Surrogate-model predictions

- Sb(0001)/Li2O(110) (antifluorite structure): ML-predicted r2SCAN+rVV10 (remark: this method failed a lab check: a work of adhesion's change between two substrates) reversible work per unit area to separate the interface into two free surfaces 0.29 J/m²
- Pm-3m VRh3(100) on Pm-3m MgAg(110): ML-predicted r2SCAN+rVV10 work per unit area to separate the interface into two free surfaces 3.5 J/m²
- Ir(111) [Fm-3m] grown on Si(110) [Fd-3m]: ML-predicted r2SCAN+rVV10 (remark: this method failed a lab check: work of separation) work per unit area to separate the interface into two free surfaces 4.59 J/m²
- ZnCN2(110) [I-42d] grown on LiRhO2(0001) [R-3m]: ML-predicted r2SCAN+rVV10 work per unit area to separate the interface into two free surfaces 0.63 J/m²
- Cu6Sn5(110) [C2/c] grown on Hf3AlN(001) [Cmcm]: ML-predicted r2SCAN+rVV10 work per unit area to separate the interface into two free surfaces 2.66 J/m²
- Be(0001) [P63/mmc] grown on SnO2(100) [P42/mnm]: ML-predicted r2SCAN+rVV10 (remark: this method failed a lab check: work of separation) work per unit area to separate the interface into two free surfaces 2.83 J/m²
- ThSe(100) [Fm-3m] grown on PdAs2(100) [Pa-3]: ML-predicted r2SCAN+rVV10 work per unit area to separate the interface into two free surfaces 2.25 J/m²
- Rh2S3(001) [Pbcn] grown on RbI(110) [Fm-3m]: ML-predicted r2SCAN+rVV10 work per unit area to separate the interface into two free surfaces 0.44 J/m²
- P-3m1 Co2AlSi2(01-11) on Fm-3m K2Te(111): ML-predicted r2SCAN+rVV10 (remark: this method failed a lab check: work of separation) work per unit area to separate the interface into two free surfaces 0.44 J/m²
- TlAsS2(001) [P21/c] grown on CsPbBr3(100) [Pm-3m]: ML-predicted r2SCAN+rVV10 work per unit area to separate the interface into two free surfaces 0.4 J/m²
- P63/mmc Co(10-11) on I4/mmm La2O2Te(103): ML-predicted r2SCAN+rVV10 (remark: this method failed a lab check: work of separation) work per unit area to separate the interface into two free surfaces 1.54 J/m²
- P-4m2 InGaSb2(100) [zincblende (110)] on R-3m Ba2PCl(10-14): ML-predicted r2SCAN+rVV10 work per unit area to separate the interface into two free surfaces 0.74 J/m²
- P21/m Ta2Se3(10-1) on P63/mmc Hf(0001): ML-predicted r2SCAN+rVV10 work per unit area to separate the interface into two free surfaces 2.19 J/m²
- BaAg5(0001) [P6/mmm] grown on TaGe2(0001) [P6222]: ML-predicted r2SCAN+rVV10 work per unit area to separate the interface into two free surfaces 2.01 J/m²
- SrTa2O6(100) [Pnma] grown on ZrGeTe4(010) [Cmc21]: ML-predicted r2SCAN+rVV10 work per unit area to separate the interface into two free surfaces 0.34 J/m²
- LaSe(100) [Fm-3m] grown on NaF(100) [Fm-3m]: ML-predicted r2SCAN+rVV10 (remark: this method failed a lab check: work of separation) work per unit area to separate the interface into two free surfaces 0.42 J/m²
- P21/c MoO2(100) on P6/mmm YSi2(10-11): ML-predicted r2SCAN+rVV10 work per unit area to separate the interface into two free surfaces 1.52 J/m²
- AgAlSe2(110) [I-42d] grown on CuInS2(101) [I-42d]: ML-predicted r2SCAN+rVV10 work per unit area to separate the interface into two free surfaces 0.59 J/m²
- I-42d MgGeP2(001) on F-43m AlAs(100): ML-predicted r2SCAN+rVV10 work per unit area to separate the interface into two free surfaces 2.54 J/m²
- Rh(111) [Fm-3m] grown on NbP(001) [I41md]: ML-predicted r2SCAN+rVV10 work per unit area to separate the interface into two free surfaces 5.39 J/m²
- ZrOS(110) [P213] grown on CoCr2O4(110) [Fd-3m]: ML-predicted r2SCAN+rVV10 work per unit area to separate the interface into two free surfaces 2 J/m²
- Fm-3m LaH2(111) on R-3m Th3N4(0001): ML-predicted r2SCAN+rVV10 (remark: this method failed a lab check: work of separation) work per unit area to separate the interface into two free surfaces 2.03 J/m²
- TiAl(101) [P4/mmm] grown on AgGaTe2(101) [I-42d]: ML-predicted r2SCAN+rVV10 (remark: this method failed a lab check: work of separation) work per unit area to separate the interface into two free surfaces 1.56 J/m²
- Pnma PrScO3(100) on Cmc21 Bi2GeO5(110): ML-predicted r2SCAN+rVV10 work per unit area to separate the interface into two free surfaces 1.48 J/m²
- Ir2Si(010) [Pnma] grown on ZrB2(10-11) [P6/mmm]: ML-predicted r2SCAN+rVV10 work per unit area to separate the interface into two free surfaces 4.34 J/m²
- Ni3B(001) [Pnma] grown on V3Sb(100) [Pm-3n]: ML-predicted r2SCAN+rVV10 work per unit area to separate the interface into two free surfaces 4.66 J/m²
- HoTe(100) [Fm-3m] grown on CuSe2(101) [Pnnm]: ML-predicted r2SCAN+rVV10 work per unit area to separate the interface into two free surfaces 1.36 J/m²
- Pa(110) [I4/mmm] grown on PdSi(111) [Pnma]: ML-predicted r2SCAN+rVV10 work per unit area to separate the interface into two free surfaces 3.46 J/m²
- FePt(001) [P4/mmm] grown on AlWO4(20-1) [C2/m]: ML-predicted r2SCAN+rVV10 (remark: this method failed a lab check: work of separation) work per unit area to separate the interface into two free surfaces 1.35 J/m²
- CaAgAs(10-10) [P-62m] grown on MoS2(0001) [R3m]: ML-predicted r2SCAN+rVV10 work per unit area to separate the interface into two free surfaces 0.65 J/m²
- Rh(001)/TiB(101) (FeB structure): ML-predicted r2SCAN+rVV10 (remark: this method has passed no lab check, and failed one on pairs that react) reversible work per unit area to separate the interface into two free surfaces 5.33 J/m²
- SnS(100) [Pnma] grown on BaF2(110) [Fm-3m]: ML-predicted r2SCAN+rVV10 work per unit area to separate the interface into two free surfaces 0.36 J/m²